Provenance: each value below was estimated by a machine-learned model emulating the named method, and none was calculated or measured. Some random noise has been added.

The table lists the ML-HSE06 pair stabilization energy (energy saved by combining two neutral defects into a neutral complex) for the nearest-neighbour pair of substitutional Zn on the Si site and Bi on a host lattice site in silicon as 2.03 eV.
The ML-HSE06 data give the pair dissociation energy (energy needed to split the neutral pair into isolated neutral defects) for the nearest-neighbour pair of an interstitial Al atom and one Si atom in place of a host Ge atom in germanium as about 0.3 eV.
The ML-HSE06 number for the neutral complex binding energy of the 1NN complex of the Ga_Ca substitutional defect with a vacancy on the Ca sublattice in fluorite CaF2 is about 6.8 eV.
Question: For the Nb-on-Si substitution with an interstitial H atom as its nearest neighbour in SiGe, what is the neutral-pair binding energy in ML-HSE06? Answer: 1.6 eV.
For monoclinic tungsten trioxide-type WO3(010) covered first with 1/2 ML of O and then with Re(0001) (remark: this method failed a lab check: a work of adhesion's change between two substrates), the ML-r2SCAN+rVV10 relaxed work of separation (impurity left on the energetically preferred surface) is 0.68 J/m².
Property: work of separation (relaxed, with the impurity staying on whichever surface gives the lower energy); system: Ni(001) in contact with delafossite-type PtCoO2(01-12) across an interface containing 13.8 S atoms per square nanometre (remark: this method has passed no lab check, and failed one on pairs that react); ML-r2SCAN+rVV10 value: 1.04 J/m².
The ML-r2SCAN data give the segregation energy (negative when the best interface site is more stable than a site inside the semiconductor) for the Nb_i defect located at the Si(111)/Ir boundary (remark: an idealized interface) as -3.14 eV.
Turning to the CuAu(101)/C49-type TiSi2(010) boundary decorated with 3.2e14 atoms/cm² of F (remark: not checked against measurements), the ML-r2SCAN relaxed work of separation (cost per unit area of detaching the film, with the impurity on the more favourable face) amounts to about 1.1 J/m2.
For a system consisting of substitutional Bi on the Mo site as a nearest neighbour of Li on the Te sublattice in monolayer MoTe2, the ML-HSE06 pairing energy (isolated neutral defects minus neutral pair, positive if bound) is 1.7 eV.
